Surrogate-model predictions

{"formula": "HfSi(111)/Ca(111) interface", "xc": "ML-predicted r2SCAN+rVV10", "remark": "this method has passed no lab check, and failed one on pairs that react", "work of separation W_sep [J/m^2]": 1.92}
{"formula": "YPt2(111)/TaIr3(111) junction", "xc": "ML-predicted r2SCAN+rVV10", "work of separation W_sep [J/m^2]": 4.29}
{"formula": "Pa-3 PtP2(110) on Fm-3m KBr(110)", "xc": "ML-predicted r2SCAN+rVV10", "work of separation W_sep [J/m^2]": 0.45}
{"formula": "LiPd(10-11)/BaGeO3(001) junction", "xc": "ML-predicted r2SCAN+rVV10", "remark": "this method failed a lab check: work of separation", "work of separation W_sep [J/m^2]": 1.28}